RbNa5Si3H9 in I-42d, no. 122 / ML-r2SCAN+rVV10 / hole density of states mass: 3.85 m_e
Li2LaSbSe4 in P2/m, no. 10 / ML-r2SCAN+rVV10 / hole density of states mass: 1.00 m_e
BiIF2 in Cm / ML-r2SCAN+rVV10 / hole density of states mass: 2.88 m_e
C9H12Cl4O3 in P-1 / ML-r2SCAN+rVV10 / hole density of states mass: 9.8 m_e
Sr3GaAs3 in Cmce / ML-r2SCAN+rVV10 / hole density of states mass: 1.11 m_e
K2RuF6 in Fm-3m / ML-r2SCAN+rVV10 / hole density of states mass: 20.5 m_e
SrNpO4(OH)2 in P-1 / ML-DFT (r2SCAN) / hole density of states mass: 12.5 m_e
YSnON in Pca21, no. 29 / ML-r2SCAN+rVV10 / hole density of states mass: 1.45 m_e
Zn3Mg3(AsO4)4 in P21/c / ML-r2SCAN+U / hole density of states mass: 8.8 m_e
Cs4Ca2TmPaZnTe9 in P21, no. 4 / ML-r2SCAN+rVV10 / hole density of states mass: 1.75 m_e
MnV4O12 in C2, no. 5 / ML-r2SCAN+U / hole density of states mass: 9.9 m_e
C16H12Co3N2O16 in P-1, no. 2 / ML-r2SCAN+rVV10 / hole density of states mass: 12.0 m_e
KLa3O5 in C2/m, no. 12 / ML-r2SCAN+U / hole density of states mass: 7.5 m_e
SrCaZnSb2 in Cmc21, no. 36 / ML-r2SCAN+rVV10 / hole density of states mass: 0.48 m_e
C10H12IBr3O6Mo in P21/m, no. 11 / ML-r2SCAN+rVV10 / hole density of states mass: 7.5 m_e
C16H20Mo6N6O22Zn in P-1, no. 2 / ML-r2SCAN+rVV10 / hole density of states mass: 7.7 m_e
Th2CdZnAs2N2 in Pccm, no. 49 / ML-r2SCAN+rVV10 / hole density of states mass: 0.84 m_e
BaLiI3 in C2/m, no. 12 / ML-r2SCAN+rVV10 / hole density of states mass: 2.15 m_e
UPa2Tl6O12 in P-1, no. 2 / ML-DFT (r2SCAN) / hole density of states mass: 2.66 m_e
RbNd(CO3)2 in Pmn21, no. 31 / ML-DFT (r2SCAN) / hole density of states mass: 7.4 m_e
BaFeTeO6 in C2, no. 5 / ML-DFT (r2SCAN) / hole density of states mass: 5.9 m_e
Na4ThGe2S6 in C2, no. 5 / ML-r2SCAN+rVV10 / hole density of states mass: 3.9 m_e
CsTa(VO4)2 in C2/m / ML-DFT (r2SCAN) / hole density of states mass: 7.3 m_e
Li2SrTi2Si4O14 in Ima2 / ML-DFT (r2SCAN) / hole density of states mass: 7.4 m_e